Estimates from a network trained on simulations (not simulated directly)

| Compound | Space group | Method | Lowest plasmon frequency [eV] |
|---|---|---|---|
| Pd<sub>2</sub>LaSi | Cmcm | ML-r2SCAN | 12.9 |